Machine-learning estimates, not calculations

| compound | space group | system | method | migration barrier [eV] |
|---|---|---|---|---|
| rock-salt NZr | Fm-3m, No. 225 | migration of the Hf<sub>Zr</sub>–Va<sub>Zr</sub> pair | ML-r2SCAN | 4.41 |